Estimates, from a fitted model

For each compound: ML-estimated energy gap [eV]; ML-estimated Debye temperature θ_D [K]
Ag6PSe0.25S4.75Br 1.95, 160
Cr5AgS8 1.14, 320
CaY2S4 (Pnma) 2.97, 320
SrCd3Ti4S12 (Im-3) 0.99, 310
Na2Cd3Hg8Ge2Te16 0.76, 130
Ga0.92Mg0.08As 1.44, 330
Rb2CaNb2Se11 1.46, 170
AgCuZn0.6Co1.4S4 0.79, 270
WSe0.47Te1.53 0.66, 160
EuCuTeF 1.98, 200
EuCd4B3O10 3.11, 370
CrPb0.96Be0.04O4 2.27, 250
Li4PbBr6 3.86, 170
CuAl0.48Ga0.52Te2 1.57, 230
KCdCCl0.05O3F0.95 5.25, 330
BaO6 1.82, 220
Ag0.1588Cu0.4763Ga0.62Ge0.375S2 2.42, 310
Sn1.007Se0.08S1.92 2.10, 230
Ba3BN3 1.73, 210
Sr1.9Mg0.1TbReO6 0.84, 420
K2PtSe2 1.56, 190
Na10TbVFe2O12 2.21, 450
K2Hg3Te4 1.48, 120
Cs3PrBr6 5.15, 110